Machine-learning estimates, not calculations

film of Fe(110) on SrF2(110) (fluorite type) | ML-predicted r2SCAN+rVV10 (remark: this method failed a lab check: a work of adhesion's change between two substrates) | work of separation 0.63 J/m²
film of NiAl(110) on AlF3(11−20) (rhombohedral trifluoride type) | ML-predicted r2SCAN+rVV10 (remark: this method failed a lab check: a work of adhesion's change between two substrates) | work of separation 0.52 J/m²
Fm-3m ThGe(100) on P3121 BaZnO2(01-12) | ML-predicted r2SCAN+rVV10 (remark: this method failed a lab check: work of separation) | work of separation 1.95 J/m²
P63/mcm Hf5Ge3(10-10) on P21/c Ca3WO6(010) | ML-predicted r2SCAN+rVV10 (remark: this method failed a lab check: work of separation) | work of separation 2.57 J/m²
HfZrO4(10-2) [P21] [ferroelectric hafnia (210)]/BiGaO3(001) [Pcca] stack | ML-predicted r2SCAN+rVV10 | work of separation 1.56 J/m²
Im-3m Na(100) on Fddd TiSi2(010) | ML-predicted r2SCAN+rVV10 | work of separation 1.24 J/m²
R-3c Ti2O3(01-12) on Im-3m W(110) | ML-predicted r2SCAN+rVV10 | work of separation 2.91 J/m²
Pmmn Cu3Al(021) on I-42d AgAlS2(110) | ML-predicted r2SCAN+rVV10 (remark: this method failed a lab check: work of separation) | work of separation 1.43 J/m²
Pm-3m YZn(110) on P-3m1 Nd2O3(01-11) | ML-predicted r2SCAN+rVV10 (remark: this method failed a lab check: work of separation) | work of separation 1.47 J/m²
Fm-3m ScSb(100) on Pbcm CaNb2O4(100) | ML-predicted r2SCAN+rVV10 (remark: this method failed a lab check: work of separation) | work of separation 1.19 J/m²
Ir(111) [Fm-3m]/LiZnN(100) [F-43m] stack | ML-predicted r2SCAN+rVV10 (remark: this method failed a lab check: work of separation) | work of separation 2.18 J/m²
YB6(111) [Pm-3m]/PrB6(111) [Pm-3m] stack | ML-predicted r2SCAN+rVV10 | work of separation 2.22 J/m²
TiSi(110) [Pnma]/LuRh2(110) [Fd-3m] stack | ML-predicted r2SCAN+rVV10 | work of separation 4.55 J/m²
Nb2O5(100) [C2/c]/ZnPdF6(0001) [R-3] stack | ML-predicted r2SCAN+rVV10 | work of separation 0.44 J/m²
C(0001) [P63/mmc]/TmIn3(111) [Pm-3m] stack | ML-predicted r2SCAN+rVV10 | work of separation 0.46 J/m²
HfSi2(010) [Cmcm]/Mo2N(100) [I41/amd] stack | ML-predicted r2SCAN+rVV10 | work of separation 3.58 J/m²